{"formula": "R-3m Sb(0001) on P4/mmm CuAu(110)", "xc": "ML-r2SCAN+rVV10", "ΔΦ (Sb relative to CuAu) [eV]": -0.67}
{"formula": "Pnma Ca3SiO(110) on Fm-3m Rb2O(111)", "xc": "ML-r2SCAN+rVV10 with HSE06 band edges", "conduction band lineup (Ca3SiO measured from Rb2O) [eV]": -0.18}
{"formula": "Sr2Al2NiMoO9", "sg": "P42/mnm, no. 136", "case": "T/K = 300", "xc": "ML-r2SCAN", "median phonon mean free path for heat conduction [nm]": 11.1}
{"formula": "Mg2Au9Cu", "sg": "P4/mmm, no. 123", "xc": "ML-r2SCAN", "DOS(E_F) (with SOC) [per eV per atom]": 0.309}